Surrogate-model predictions for known or invented materials.

ML-r2SCAN shifted to the HSE06 gap predicts that Cu2Sr2GeS4 in I-42m, #121 has a refractive index in the long-wavelength limit of 2.63.
ML-r2SCAN shifted to the HSE06 gap gives Li2CaTiTe4 in P-3m1 a refractive index in the long-wavelength limit of 3.43.
ML-r2SCAN+rVV10 shifted to the HSE06 gap gives C6H7CdI2NO in P-1, #2 a refractive index in the long-wavelength limit of 1.88.
ML-r2SCAN+U shifted to the HSE06 gap predicts that HfMnSr2O6 in R-3m, #166 has a refractive index in the long-wavelength limit of 2.13.
ML-r2SCAN shifted to the HSE06 gap gives Sr3(SeO3)2F2 in C2 a refractive index in the long-wavelength limit of 1.71.
ML-r2SCAN shifted to the HSE06 gap gives neodymium disilicate in P41212, #92 a refractive index in the long-wavelength limit of 1.78.
ML-r2SCAN+rVV10 shifted to the HSE06 gap gives NpTlH2F8 in P-1, #2 a refractive index in the long-wavelength limit of 1.63.
ML-r2SCAN shifted to the HSE06 gap predicts that CoSrB14 in Imma, #74 has a refractive index in the long-wavelength limit of 3.43.
ML-r2SCAN shifted to the HSE06 gap predicts that MnSrLiH6 in F-43m, #216 has a refractive index in the long-wavelength limit of 1.88.
ML-r2SCAN+rVV10 shifted to the HSE06 gap gives vacancy-ordered double perovskite cesium hexachlorotitanate a refractive index in the long-wavelength limit of 1.86.
ML-r2SCAN shifted to the HSE06 gap gives NpLa3O7 in P-1, #2 a refractive index in the long-wavelength limit of 2.00.
ML-r2SCAN shifted to the HSE06 gap gives PuY3Li2O6 in P1, #1 a refractive index in the long-wavelength limit of 2.35.
ML-r2SCAN+U+rVV10 shifted to the HSE06 gap gives Rb2NaCrCl6 in Fm-3m a refractive index in the long-wavelength limit of 1.73.
ML-r2SCAN+rVV10 shifted to the HSE06 gap gives K2Te5 in Cmcm a refractive index in the long-wavelength limit of 3.65.
ML-r2SCAN shifted to the HSE06 gap gives NiTi3HfP4O20 in P21/c, #14 a refractive index in the long-wavelength limit of 1.93.
ML-r2SCAN+U+rVV10 shifted to the HSE06 gap predicts that Fe11InO18 in C2/m, #12 has a refractive index in the long-wavelength limit of 2.24.
ML-r2SCAN+rVV10 shifted to the HSE06 gap gives BeK2Se2 in Ibam, #72 a refractive index in the long-wavelength limit of 2.01.
ML-r2SCAN+rVV10 shifted to the HSE06 gap gives CuK2P in Cmcm, #63 a refractive index in the long-wavelength limit of 2.43.
ML-r2SCAN+rVV10 shifted to the HSE06 gap predicts that cesium tetrachlorocadmate in Pnma, #62 has a refractive index in the long-wavelength limit of 1.66.
ML-r2SCAN shifted to the HSE06 gap gives Ru2NiSr6O12 in C2/m, #12 a refractive index in the long-wavelength limit of 2.30.
ML-r2SCAN+rVV10 shifted to the HSE06 gap predicts that In2RbCsCl8 in I-4, #82 has a refractive index in the long-wavelength limit of 1.66.
ML-r2SCAN+rVV10 shifted to the HSE06 gap gives PaRb3Cl7 in Cm, #8 a refractive index in the long-wavelength limit of 1.62.
ML-r2SCAN+U+rVV10 shifted to the HSE06 gap gives CoOHBr in P4/m, #83 a refractive index in the long-wavelength limit of 1.88.
ML-r2SCAN+rVV10 shifted to the HSE06 gap predicts that ScHBr2 in R3m, #160 has a refractive index in the long-wavelength limit of 2.24.